Learned estimates of DFT results for materials that may not exist

When a-SiO₂/(Nb,Tb)Ox/a-HfO₂ (Nb:Tb = 50:50 in the interlayer) is calculated with ML-r²SCAN (remark: a learned potential made the glass; this method failed a lab check; the HfO2 is largely crystalline), the ΔVth is -0.189 V.
When a-SiO₂/(Ag,Ra)Ox/a-HfO₂ (Ag:Ra = 75:25 in the interlayer) is calculated with ML-r²SCAN (remark: a learned potential made the glass; this method failed a lab check; the HfO2 is largely crystalline), the ΔVth is -1.114 V.
When a-SiO₂/(Al,Mo)Ox/a-HfO₂ (Al:Mo = 75:25 in the interlayer) is calculated with ML-r²SCAN (remark: a learned potential made the glass; this method failed a lab check; the HfO2 is largely crystalline), the ΔVth is 0.130 V.
We ran ML-r²SCAN on a-SiO₂/(Be,V)Ox/a-HfO₂ (Be:V = 50:50 in the interlayer) (remark: a learned potential made the glass; this method failed a lab check; the HfO2 is largely crystalline) and found that its ΔVth is -0.007 V.
When a-SiO₂/(Mo,Ga)Ox/a-HfO₂ (Mo:Ga = 75:25 in the interlayer) is calculated with ML-r²SCAN (remark: a learned potential made the glass; this method failed a lab check; the HfO2 is largely crystalline), the ΔVth is -0.110 V.
We ran ML-r²SCAN on a-SiO₂/(Tl,Ca)Ox/a-HfO₂ (Tl:Ca = 75:25 in the interlayer) (remark: a learned potential made the glass; this method failed a lab check; the HfO2 is largely crystalline) and found that its ΔVth is -1.110 V.
When a-SiO₂/(Sr,Ag)Ox/a-HfO₂ (Sr:Ag = 75:25 in the interlayer) is calculated with ML-r²SCAN (remark: a learned potential made the glass; this method failed a lab check; the HfO2 is largely crystalline), the ΔVth is -1.247 V.
We ran ML-r²SCAN on a-SiO₂/(Ra,As)Ox/a-HfO₂ (Ra:As = 50:50 in the interlayer) (remark: a learned potential made the glass; this method failed a lab check; the HfO2 is largely crystalline) and found that its ΔVth is -0.928 V.